Compound, Symmetry, Case, Method, Remark, Result
stack with a mixed oxide of silver (50%) and zirconium (50%) between amorphous SiO2 and amorphous HfO2, -, -, ML-DFT-r2SCAN, a learned potential made the glass; this method failed a lab check; the HfO2 is largely crystalline, ΔVth -0.677 V
a-Pt62Te38, -, -, ML-DFT-r2SCAN, a learned potential made the glass, formation energy per atom (E_form) -0.24 eV/atom
amorphous 60.1SiO2–36.3ZnO–3.6P2O5 (mol%), -, -, ML-DFT-r2SCAN, a learned potential made the glass, static dielectric constant 5.96
Fe, P63/mmc, dilute Nb solute, ML-DFT-r2SCAN, -, solution energy E_sol (elemental solute reference) 0.07 eV
Mg6RhAg3, "P21/m, monoclinic", -, ML-DFT-r2SCAN, -, G 27.9 GPa
CsNaLaCl5, "P63/mmc, hexagonal", -, ML-r2SCAN+rVV10, -, hole effective mass 4.9 m_0
Ba5Fe6O14, "Cmc21, orthorhombic", -, ML-DFT-r2SCAN, -, "average lattice thermal conductivity κL at 300 K without isotope scattering (Boltzmann transport equation, r2SCAN) 1.60 W/mK"
Sr7ThGe22W7(10-1) surface, "Pm, monoclinic", -, ML-RPBE, -, RPBE-calculated adsorption energy E_ads for OOH 2.20 eV
amorphous 66.7P2O5–33.3PbO (mol%), -, -, ML-r2SCAN+rVV10, a learned potential made the glass, ρ 3.73 g/cc
amorphous 80.9SiO2–12.4Al2O3–6.7CaO (mol%), -, -, ML-r2SCAN+rVV10, a learned potential made the glass, ρ 2.38 g/cc
VRhPt2, "Ama2, orthorhombic", -, ML-DFT-r2SCAN, -, bulk modulus 264 GPa
amorphous Co37Si32Zr31 oxide, -, -, ML-r2SCAN with HSE06's shift, a learned potential made the glass; this method failed a lab check, estimated Eg (Tauc) 4.56 eV
Sn, "Fd-3m, cubic", dilute Ti dopant, ML-DFT-r2SCAN, -, solution energy E_sol (elemental solute reference) 1.63 eV
CoAl(110) on In2O3(0001) (corundum structure), -, -, ML-r2SCAN+rVV10 with HSE06 band edges, -, Schottky barrier to the conduction band -0.56 eV
GeSn (Sn fraction 0.125)/Si0.71875Ge0.25Sn0.03125 heterojunction (substrate: AlAs(001)), -, -, ML-HSE06+SOC, this method failed a lab check, electron barrier from the first layer into the second layer -0.32 eV
InGaP (In fraction 0.3125)/In0.125Al0.8125Ga0.0625P heterojunction (substrate: GaP(001)), -, -, ML-HSE06+SOC, this method failed a lab check, electron barrier from the first layer into the second layer -0.41 eV